Formula, Space group, Method, Electron effective mass [electron masses]
MgRh₂Se₄, "R3̄m, #166", ML-r²SCAN+rVV10, 0.48
NaCd₂GaTe₄, "I4̄2m, #121", ML-r²SCAN+rVV10, 0.145